A fitted model's guesses for possibly hypothetical materials (not simulated directly).

[ML-DFT (r2SCAN)] amorphous La0.89Ca0.11OxNy (N/(N+O) = 0.39) (remark: a learned potential made the glass): static dielectric constant = 27.0
[ML-DFT (r2SCAN)] amorphous Si71Zr20Al9 oxynitride with 66% N (remark: a learned potential made the glass): static dielectric constant = 10.9
[ML-DFT (r2SCAN)] La4Sc2O9 (100) (P21/c): surface energy = 1.03 J/m²
[ML-DFT (r2SCAN)] amorphous La0.35Ba0.31Hf0.29Al0.05OxNy (N/(N+O) = 0.14) (remark: a learned potential made the glass): static dielectric constant = 18.8
[ML-r2SCAN+rVV10] amorphous B58Si24Ga18 oxynitride with 32% N (remark: a learned potential made the glass): formation energy = -1.95 eV/atom
[ML-DFT (r2SCAN)] Sb on InAlP2(110): interface energy = 0.61 J/m²
[ML-DFT (r2SCAN)] In3AsSe3 (Cm): mean linear thermal expansion at 300 K = 7.2 ppm/K
[ML-DFT (r2SCAN)] Au (Fm-3m), dilute Sn solute: heat of solution from its element = 0.10 eV
[ML-DFT (r2SCAN)] Ca4Ga2Si2O11 (001) (Cc): surface energy = 1.23 J/m²
[ML-DFT (r2SCAN)] CdBeSe2 (I-42d): estimated band gap = 2.36 eV
[ML-DFT (r2SCAN)] RhY on amorphous Al2O3 (remark: a learned potential made the glass): unrelaxed work of separation = 2.72 J/m²
[ML-DFT (r2SCAN)] Mg4SnB2 (C2/m): phonon-limited resistivity at 300 K = 16.4 μΩ cm
[ML-r2SCAN+rVV10] BL TaFeTe3 (remark: this method failed a lab check): work of separation = 0.334 J/m²
[an ML model of the study of adsorption in HSE06+D4 (starting from r2SCAN's structures)] AgCuBeSiS4 (P21/c), (120) surface: adsorption energy of CO by HSE06+D4 = -0.75 eV
[ML-DD-RSH-CAM] SnS2 (Cmce), Sn_S (remark: further charges may be stable): transition level above valence band (0/-1) = 2.11 eV
[ML-r2SCAN+rVV10] SrTe (11-28) (P63/mmc): surface energy = 0.61 J/m²
[ML-r2SCAN+U] MgTa2Pd7Se7O34 (P2/c) (remark: without LO-TO splitting): highest zone-center phonon = 903 cm⁻¹
[an ML model of the study of adsorption in HSE06+D4 (starting from r2SCAN's structures)] W4Mo5 (110) (I4/mmm): adsorption energy of N by HSE06+D4 = -2.21 eV
[ML-r2SCAN+U] RbBaBiF6 (Fddd): bulk modulus = 49.2 GPa
[ML-r2SCAN+rVV10] Ga (R-3m), iron dissolved at low concentration: heat of solution from its element = 0.74 eV
[an ML model of a learned potential] amorphous As46Ga9Te45: density = 5.22 g/cm³
[ML-GW (G0W0 from r2SCAN)] Na2Mg3Se3S2 (P3m1): estimated band gap = 2.66 eV
[ML-r2SCAN+rVV10] amorphous Al45H5N50 (mass density 2.595 g cm⁻³) (remark: a learned potential made the glass): Young's modulus = 264 GPa
[ML-DFT (r2SCAN)] ScCuAgMo15Rh (I212121): estimated band gap = 0.00 eV
[ML-DFT (r2SCAN)] amorphous Nb0.48Ga0.26Zr0.13Sn0.13O2.11 (remark: a learned potential made the glass): static dielectric constant = 17.7
[ML-DFT (r2SCAN)] CaNiSi (100) (P4/nmm): adsorption energy of F by r2SCAN = -2.69 eV
[ML-DFT (r2SCAN)] NaYF4 (I41/a): static dielectric constant = 9.4
[ML-r2SCAN+rVV10] Ba3HfIn3Te2Se5 (P-42m): mean linear thermal expansion at 300 K = 15.2 ppm/K
[ML-hybrid DFT (HSE06)] Al2BiSb (I-42d), Pt_Sb (remark: further charges may be stable): transition level above valence band (0/-1) = 0.44 eV
[an ML model of a dielectric-dependent hybrid with spin–orbit coupling] Sr0.5Pb0.5Hf0.5Ge0.5O3/PbTiO3 heterostructure, (001) orientation, at the in-plane lattice constant of La0.5Bi0.5Al0.5Sc0.5O3 (remark: this method failed a lab check): electron barrier from the first layer into the second = -1.50 eV
[ML-r2SCAN+rVV10 with HSE06 band edges] P-3m1 CaCd2Sb2(10-11) on P-4m2 HgCdTe2(001) [zincblende (100)]: valence offset (film less substrate) = 0.79 eV
[ML-r2SCAN+rVV10] Re(0001) coating on delafossite-type PdCoO2(01−12) (remark: this method failed a lab check): work of separation = 2.86 J/m²